Estimated by a model fitted to DFT

Within surrogate HSE06, Lu on Hf's site next to Sc on Hf's site in o-HfO2 [Pca21] (remark: shallow levels aren't counted) is found to have a transition level below conduction band (0/-2) of 4.95 eV.